ML-DFT-r2SCAN predicts that orthorhombic sodium titanium oxide Na₂TiO₃ (#62) has an electron effective mass along [001] of 4 m_0.